{"formula": "Cs8PdAl2", "sg": "Immm", "xc": "ML-r²SCAN", "imaginary part of the interband dielectric function at 0.5 eV": 21.6}